In0.25Ga0.75As/Al0.625Ga0.375As0.5Sb0.5 heterojunction (substrate: InAs(110)) by ML-HSE06+SOC (remark: this method failed a lab check) → conduction band step from In0.25Ga0.75As to Al0.625Ga0.375As0.5Sb0.5 1.08 eV
AlAs0.125Sb0.875/In0.125Al0.75Ga0.125Sb heterojunction (substrate: In0.375Al0.625Sb(001)) by ML-HSE06+SOC (remark: this method failed a lab check) → conduction band step from AlAs0.125Sb0.875 to In0.125Al0.75Ga0.125Sb 0.15 eV
ZnS0.625Te0.375/Al0.25Ga0.75As0.375P0.625 heterojunction (substrate: Ge(110)) by ML-HSE06+SOC (remark: this method failed a lab check) → conduction band step from ZnS0.625Te0.375 to Al0.25Ga0.75As0.375P0.625 0.14 eV
ZnS0.625Te0.375/ZnS0.375Se0.625 heterojunction (substrate: ZnSe0.9375Te0.0625(001)) by ML-HSE06+SOC (remark: this method failed a lab check) → conduction band step from ZnS0.625Te0.375 to ZnS0.375Se0.625 -0.12 eV
Al0.4375Ga0.5625Sb/AlAs0.1875P0.0625Sb0.75 heterojunction (substrate: GaSb(001)) by ML-HSE06+SOC (remark: this method failed a lab check) → conduction band step from Al0.4375Ga0.5625Sb to AlAs0.1875P0.0625Sb0.75 -0.12 eV
In0.1875Al0.0625Ga0.75As/Al0.4375Ga0.5625As0.75Sb0.25 heterojunction (substrate: GaSb(110)) by ML-HSE06+SOC (remark: this method failed a lab check) → conduction band step from In0.1875Al0.0625Ga0.75As to Al0.4375Ga0.5625As0.75Sb0.25 0.55 eV
GaAs0.9375Sb0.0625/Al0.125Ga0.875As heterojunction (substrate: GaAs(001)) by ML-HSE06+SOC (remark: this method failed a lab check) → conduction band step from GaAs0.9375Sb0.0625 to Al0.125Ga0.875As 0.12 eV
In0.375Ga0.625As/Hg0.3125Mg0.6875S0.625Te0.375 heterojunction (substrate: InP(001)) by ML-HSE06+SOC (remark: this method failed a lab check) → conduction band step from In0.375Ga0.625As to Hg0.3125Mg0.6875S0.625Te0.375 0.37 eV
Zn0.5625Cd0.4375S0.25Te0.75/ZnTe heterojunction (substrate: InAs(001)) by ML-HSE06+SOC (remark: this method failed a lab check) → conduction band step from Zn0.5625Cd0.4375S0.25Te0.75 to ZnTe 0.70 eV
InP0.875Sb0.125/In0.875Al0.125P on GaSb(110) by ML-HSE06+SOC (remark: this method failed a lab check) → conduction band step from InP0.875Sb0.125 to In0.875Al0.125P 0.12 eV
In0.1875Ga0.8125As0.375Sb0.625/In0.4375Al0.5625Sb heterojunction (substrate: CdTe(001)) by ML-HSE06+SOC (remark: this method failed a lab check) → conduction band step from In0.1875Ga0.8125As0.375Sb0.625 to In0.4375Al0.5625Sb 0.95 eV
In0.4375Ga0.5625As0.1875P0.8125/AlAs0.625P0.375 on GaAs(001) by ML-HSE06+SOC (remark: this method failed a lab check) → conduction band step from In0.4375Ga0.5625As0.1875P0.8125 to AlAs0.625P0.375 -0.15 eV
In0.25Ga0.75As0.1875Sb0.8125/In0.625Ga0.375As0.6875Sb0.3125 heterojunction (substrate: InSb(110)) by ML-HSE06+SOC (remark: this method failed a lab check) → conduction band step from In0.25Ga0.75As0.1875Sb0.8125 to In0.625Ga0.375As0.6875Sb0.3125 -0.36 eV
GaAs0.5625Sb0.4375/In0.3125Al0.6875As0.8125P0.1875 on GaP(110) by ML-HSE06+SOC (remark: this method failed a lab check) → conduction band step from GaAs0.5625Sb0.4375 to In0.3125Al0.6875As0.8125P0.1875 -0.12 eV
Al0.0625Ga0.9375N/ZnO heterojunction (substrate: AlN(0001)) by ML-HSE06+SOC (remark: this method failed a lab check) → conduction band step from Al0.0625Ga0.9375N to ZnO -0.52 eV
Zn0.6875Cd0.3125Se/InAs0.1875P0.8125 heterojunction (substrate: Zn0.75Cd0.25Se(001)) by ML-HSE06+SOC (remark: this method failed a lab check) → conduction band step from Zn0.6875Cd0.3125Se to InAs0.1875P0.8125 -0.14 eV
Hg0.5Cd0.5Te/Zn0.0625Cd0.9375Te heterojunction (substrate: ZnTe(001)) by ML-HSE06+SOC (remark: this method failed a lab check) → conduction band step from Hg0.5Cd0.5Te to Zn0.0625Cd0.9375Te 0.64 eV
In0.375Ga0.625As/AlAs heterojunction (substrate: In0.75Al0.25As(001)) by ML-HSE06+SOC (remark: this method failed a lab check) → conduction band step from In0.375Ga0.625As to AlAs 0.67 eV
Ge/InAs0.375P0.625 heterojunction (substrate: AlAs0.3125Sb0.6875(001)) by ML-HSE06+SOC (remark: this method failed a lab check) → conduction band step from Ge to InAs0.375P0.625 0.13 eV
In0.4375Ga0.5625As/Al0.1875Ga0.8125As heterojunction (substrate: InP(001)) by ML-HSE06+SOC (remark: this method failed a lab check) → conduction band step from In0.4375Ga0.5625As to Al0.1875Ga0.8125As 0.35 eV
In0.0625Al0.9375N/Al0.6875Ga0.3125N on Al0.625Ga0.375N(0001) by ML-HSE06+SOC (remark: this method failed a lab check) → conduction band step from In0.0625Al0.9375N to Al0.6875Ga0.3125N -0.11 eV
Al0.6875Ga0.3125Sb/In0.5Al0.5As0.625Sb0.375 on GaSb(001) by ML-HSE06+SOC (remark: this method failed a lab check) → conduction band step from Al0.6875Ga0.3125Sb to In0.5Al0.5As0.625Sb0.375 -0.63 eV
Zn0.1875Cd0.8125Se/In0.25Al0.25Ga0.5As0.5Sb0.5 heterojunction (substrate: ZnTe(001)) by ML-HSE06+SOC (remark: this method failed a lab check) → conduction band step from Zn0.1875Cd0.8125Se to In0.25Al0.25Ga0.5As0.5Sb0.5 0.43 eV
Si0.5625Ge0.4375/Ge on Si0.75Ge0.25(001) by ML-HSE06+SOC (remark: this method failed a lab check) → conduction band step from Si0.5625Ge0.4375 to Ge 0.24 eV
Zn0.1875Mg0.8125S/In0.0625Al0.4375Ga0.5P0.75Sb0.25 heterojunction (substrate: GaSb(110)) by ML-HSE06+SOC (remark: this method failed a lab check) → conduction band step from Zn0.1875Mg0.8125S to In0.0625Al0.4375Ga0.5P0.75Sb0.25 -0.31 eV
InP/In0.9375Ga0.0625P heterojunction (substrate: In0.75Al0.25P(001)) by ML-HSE06+SOC (remark: this method failed a lab check) → conduction band step from InP to In0.9375Ga0.0625P 0.00 eV
In0.0625Al0.3125Ga0.625N/Al0.5625Ga0.4375N heterojunction (substrate: Al0.6875Ga0.3125N(0001)) by ML-HSE06+SOC (remark: this method failed a lab check) → conduction band step from In0.0625Al0.3125Ga0.625N to Al0.5625Ga0.4375N 0.55 eV
In0.6875Ga0.3125As0.4375P0.5625/Zn0.875Cd0.125S0.5Te0.5 heterojunction (substrate: InAs0.75P0.25(110)) by ML-HSE06+SOC (remark: this method failed a lab check) → conduction band step from In0.6875Ga0.3125As0.4375P0.5625 to Zn0.875Cd0.125S0.5Te0.5 0.67 eV
InAs0.625P0.375/InAs0.9375P0.0625 heterojunction (substrate: InP(001)) by ML-HSE06+SOC (remark: this method failed a lab check) → conduction band step from InAs0.625P0.375 to InAs0.9375P0.0625 -0.15 eV
Al0.1875Ga0.8125As0.6875P0.3125/AlAs on AlAs0.66Sb0.34(110) by ML-HSE06+SOC (remark: this method failed a lab check) → conduction band step from Al0.1875Ga0.8125As0.6875P0.3125 to AlAs 0.35 eV
In0.25Al0.4375Ga0.3125N/Al0.8125Ga0.1875N heterojunction (substrate: GaN(10−10)) by ML-HSE06+SOC (remark: this method failed a lab check) → conduction band step from In0.25Al0.4375Ga0.3125N to Al0.8125Ga0.1875N 1.07 eV
In0.5Al0.1875Ga0.3125As/AlAs0.75Sb0.25 heterojunction (substrate: In0.75Al0.25As(001)) by ML-HSE06+SOC (remark: this method failed a lab check) → conduction band step from In0.5Al0.1875Ga0.3125As to AlAs0.75Sb0.25 0.58 eV